Rough figures, taken from calculations and perturbed at random.

The approximate r2SCAN+rVV10 functional places the work per unit area to separate the interface into two free surfaces for Pm$\bar{3}$m RbHgF$_3$(110) covered by R$\bar{3}$m PdCoO$_2$(01$\bar{1}$2) (remark: this method failed a lab check: work of separation) at 1.51 J m⁻².
Turning to Fm$\bar{3}$m TbTe(100) covered by P4$_1$32 Nb$_3$Al$_2$C(100), the approximate r2SCAN+rVV10 work per unit area to separate the interface into two free surfaces amounts to about 1.38 J m⁻².
For a system consisting of P6/mmm LaGa2(0001) on P6/mmm YGa2(0001), the approximate r2SCAN+rVV10 work per unit area to separate the interface into two free surfaces is 3.63 J m⁻².
The work per unit area to separate the interface into two free surfaces that approximate r2SCAN+rVV10 assigns to I222 Ag2BaSnSe4(001) on P42/mnm MgSb2O6(001) is about 0.9 J m⁻².
Going by approximate r2SCAN+rVV10, the work per unit area to separate the interface into two free surfaces for Ama2 Sr$_2$GeSe$_4$(010) covered by P$\bar{3}$m1 ZrSe$_2$(0001) should be 0.09 J m⁻².
According to approximate r2SCAN+rVV10, the work per unit area to separate the interface into two free surfaces for R$\bar{3}$m Ba$_3$Nb$_2$O$_8$(01$\bar{1}$2) covered by P2/c InTaO$_4$(11$\bar{1}$) equals 0.91 J m⁻².
As for Pnma NiGe(101) covered by P$\bar{3}$m1 NiTe$_2$(0001), the work per unit area to separate the interface into two free surfaces with approximate r2SCAN+rVV10 comes out at about 1.1 J m⁻².
The approximate r2SCAN+rVV10 data give the work per unit area to separate the interface into two free surfaces for Pnma Sr$_2$Ge(100) covered by Fd$\bar{3}$m TiW(100) [bcc (100)] (remark: this method failed a lab check: work of separation) as about 2.3 J m⁻².
The approximate r2SCAN+rVV10 result for the work per unit area to separate the interface into two free surfaces of P$\bar{3}$m1 CaZn$_2$As$_2$(10$\bar{1}$1) covered by Pmmn Cu$_3$Sn(001) (remark: this method failed a lab check: work of separation) is 0.68 J m⁻².
Using approximate r2SCAN+rVV10, we find that the work per unit area to separate the interface into two free surfaces for Fm$\bar{3}$m SnTe(100) covered by P$\bar{3}$m1 SnS$_2$(0001) is 0.22 J m⁻².
Approximate r2SCAN+rVV10 work per unit area to separate the interface into two free surfaces for R$\bar{3}$m Bi(01$\bar{1}$2) covered by P6$_4$22 TaSi$_2$(10$\bar{1}$0): about 1.53 J m⁻².
With exchange and correlation described by approximate r2SCAN+rVV10, the work per unit area to separate the interface into two free surfaces for P$\bar{4}$m2 CdZnTe$_2$(001) [zincblende (100)] covered by Pnma ThSe$_2$(100) is 0.62 J m⁻².
Here the work per unit area to separate the interface into two free surfaces for Fddd Sc$_2$S$_3$(001) covered by P$\bar{3}$m1 NiTe$_2$(0001) (remark: this method failed a lab check: work of separation) is given by approximate r2SCAN+rVV10 as about 0.76 J m⁻².
The predicted work per unit area to separate the interface into two free surfaces for P4/nmm ThOS(001) covered by Fm$\bar{3}$m TbAs(100) (remark: this method failed a lab check: work of separation), using approximate r2SCAN+rVV10, is 1.59 J m⁻².
For a system consisting of Fm$\bar{3}$m MnS(100) covered by Fd$\bar{3}$m HfMo$_2$(100) (remark: this method failed a lab check: work of separation), the approximate r2SCAN+rVV10 work per unit area to separate the interface into two free surfaces is 3.32 J m⁻².
The table lists the approximate r2SCAN+rVV10 work per unit area to separate the interface into two free surfaces for P213 FeSi(110) on Fd-3m La2Hf2O7(110) as about 1.02 J m⁻².
